formula; space group; system; method; remark; result
Re(0001) on WO3(−101) (monoclinic tungsten trioxide structure); -; -; ML-r2SCAN+rVV10; this method failed a lab check; reversible work per unit area to separate the interface into two free surfaces 1.1 J m-2
CaCu6Ge2; P4/mmm; (001) surface; an ML model of the study of adsorption in HSE06 (starting from r2SCAN's structures); -; HSE06 ΔE_ads(H) 0.0 eV